Task: estimate the ML-r2SCAN result for orthorhombic HfPd6Zn5 (#65).
Answer: bare plasma frequency ωpl 4.6 eV

Task: estimate the ML-r²SCAN+rVV10 result for Pm-3m Fe4N(111) with a P-3m1 ZrTe2(0001) overlayer (remark: this method failed a lab check).
Answer: W_sep 1.5 J/m²

Task: estimate the ML-HSE06 result for melt-quenched amorphous Ti0.73Al0.19Si0.08O1.9 (remark: a learned potential made the glass).
Answer: predicted Eg including tail states 3.9 eV

Q: What does ML-r2SCAN give for AlF3 (Pm-3m)?
A: The static dielectric constant κ is 4.8.

Task: estimate the ML-r2SCAN result for triclinic W2Zn (#2).
Answer: predicted electronic band gap 0.0 eV

Q: What does ML-r²SCAN+rVV10 give for hexagonal LaB3N4 (#190)?
A: The hole effective mass mp* is 1.3 m_e.

Q: What does ML-r²SCAN with hybrid band edges give for a film of a-Hf0.7Sr0.3O1.24N0.31 on GaN (remark: a learned potential made the glass; this method failed a lab check)?
A: The conduction band discontinuity (barrier for electrons) is 1.7 eV.

Task: estimate the ML-r2SCAN result for Ru at infinite dilution in cubic W (#229).
Answer: solution energy relative to the elemental solute 0.9 eV